Approximate values from a learned model for possibly hypothetical materials (not first-principles results).

With ML-r2SCAN+rVV10, we obtain for ML WSi2N4 contacted by Au(100) an unrelaxed separation energy per unit area of 0.5 J/m^2.
Calculations on the Tl(0001)/YF3(111) interface with ML-r2SCAN+rVV10 with HSE06 band edges yield a φBn of 3.7 eV.